Estimates for ideal, clean interfaces

formula & functional & remark & result \\
\hline
I4/mmm MoSi2(101) on Pnma Sr2Si(010) & estimated r2SCAN+rVV10 & this method failed a lab check: work of separation & ideal work of separation (W_sep) 2.13 J/m2 \\
cubic CaO (100)/tetragonal BaS3 (001) interface & estimated r2SCAN+rVV10 & - & ideal work of separation (W_sep) 0.32 J/m2 \\
trigonal Ti6O (0001)/tetragonal FePt (001) interface & estimated r2SCAN+rVV10 & - & ideal work of separation (W_sep) 5.72 J/m2 \\
I4/mmm Ba4As2O(001) on Pm-3m RbAu(100) & estimated r2SCAN+rVV10 & - & ideal work of separation (W_sep) 0.56 J/m2 \\
trigonal GeO2 (10-11)/antifluorite Na2Te (110) interface & estimated r2SCAN+rVV10 & - & ideal work of separation (W_sep) 1.23 J/m2 \\
rock-salt MgO (100)/tetragonal FeGa3 (101) interface & estimated r2SCAN+rVV10 & - & ideal work of separation (W_sep) 0.64 J/m2 \\
body-centered tetragonal In (001)/rhombohedral Bi (0001) interface & estimated r2SCAN+rVV10 & - & ideal work of separation (W_sep) 0.55 J/m2 \\
TiSi2-type RuAl2 (001)/cubic InSb (111)A interface & estimated r2SCAN+rVV10 & - & ideal work of separation (W_sep) 1.61 J/m2 \\
P63/mmc La(0001) on Pm-3n Nb3Au(111) & estimated r2SCAN+rVV10 & - & ideal work of separation (W_sep) 2.97 J/m2 \\
tetragonal Nb5Si3 (110)/cubic SnTe (110) interface & estimated r2SCAN+rVV10 & this method failed a lab check: work of separation & ideal work of separation (W_sep) 2.5 J/m2 \\
hexagonal YCu5 (0001)/orthorhombic SnS (100) interface & estimated r2SCAN+rVV10 & this method failed a lab check: work of separation & ideal work of separation (W_sep) 1.45 J/m2 \\
orthorhombic TiSi (001)/CsCl-type TbZn (110) interface & estimated r2SCAN+rVV10 & - & ideal work of separation (W_sep) 2.53 J/m2 \\
rhombohedral RbTmS2 (10-11)/cubic MgSe (100) interface & estimated r2SCAN+rVV10 & - & ideal work of separation (W_sep) 0.34 J/m2 \\
monoclinic NbSb2 (20-1)/orthorhombic BeSiN2 (100) interface & estimated r2SCAN+rVV10 & this method failed a lab check: work of separation & ideal work of separation (W_sep) 1.56 J/m2 \\
tetragonal Fe2B (101)/fcc Ag (111) interface & estimated r2SCAN+rVV10 & - & ideal work of separation (W_sep) 2.32 J/m2 \\
Pnma LaBO3(101) on I-42d CuBS2(101) & estimated r2SCAN+rVV10 & - & ideal work of separation (W_sep) 0.95 J/m2 \\
Pnma BaCO3(001) on R-3m NiCl2(0001) & estimated r2SCAN+rVV10 & - & ideal work of separation (W_sep) 0.31 J/m2 \\
MAX-phase Ti2AlN (0001)/SiC (111)B (F-43m) interface & estimated r2SCAN+rVV10 & this method failed a lab check: work of separation & ideal work of separation (W_sep) 6.24 J/m2 \\
δ-ZnCl2 (010)/sodalite-type Ca4Al6O13 (100) interface & estimated r2SCAN+rVV10 & - & ideal work of separation (W_sep) 0.99 J/m2 \\
hexagonal YCu5 (10-10)/orthorhombic ZrPtGe (100) interface & estimated r2SCAN+rVV10 & - & ideal work of separation (W_sep) 3.25 J/m2 \\
fcc Au (110)/orthorhombic ZrSi (010) interface & estimated r2SCAN+rVV10 & - & ideal work of separation (W_sep) 2.48 J/m2 \\
antiperovskite Ti3AlN (111)/monoclinic HfTe3 (001) interface & estimated r2SCAN+rVV10 & - & ideal work of separation (W_sep) 1.74 J/m2 \\
orthorhombic YF3 (010)/cubic KCl (100) interface & estimated r2SCAN+rVV10 & - & ideal work of separation (W_sep) 0.29 J/m2 \\
cubic HoTl (110)/cubic TaN (100) interface & estimated r2SCAN+rVV10 & - & ideal work of separation (W_sep) 2.06 J/m2 \\
trigonal Ti3O (10-10)/SiO2 (001) (I-42d) interface & estimated r2SCAN+rVV10 & this method failed a lab check: work of separation & ideal work of separation (W_sep) 3.42 J/m2 \\
Zn(0001) on N-ended Ti3AlN(001) (antiperovskite structure) & estimated r2SCAN+rVV10 & this method has passed no lab check, and failed one on pairs that react & separation work 1.93 J/m2 \\
hexagonal Ru (0001)/hexagonal Zn (0001) interface & estimated r2SCAN+rVV10 & - & ideal work of separation (W_sep) 3.67 J/m2 \\
tetragonal W2B (211)/tetragonal Sn (101) interface & estimated r2SCAN+rVV10 & - & ideal work of separation (W_sep) 2.67 J/m2 \\
Zr (0001)/Sr-ended SrZrO3 (010) interface & estimated r2SCAN+rVV10 & this method failed a lab check: a work of adhesion's change between two substrates & separation work 1.66 J/m2 \\
orthorhombic Co2Si (001)/tetragonal Nb3Si2 (110) interface & estimated r2SCAN+rVV10 & - & ideal work of separation (W_sep) 4.79 J/m2 \\
cubic TiN (100)/tetragonal Ta4N5 (001) interface & estimated r2SCAN+rVV10 & - & ideal work of separation (W_sep) 4 J/m2 \\
WC-type MoP (10-11)/hexagonal Pd2Si (10-10) interface & estimated r2SCAN+rVV10 & - & ideal work of separation (W_sep) 3.31 J/m2 \\